Calculated results with some random noise added

monoclinic HfO2 (space group P21/c), Sc_Hf substitution next to a F_i interstitial
functional: approximate HSE06
remark: Sc_Hf–F_i can rearrange into a lower defect; F_i can rearrange into a lower defect
binding energy (positive if they attract) (Sc_Hf(-1) + F_i(-1) → Sc_Hf–F_i(-2)): -0.15 eV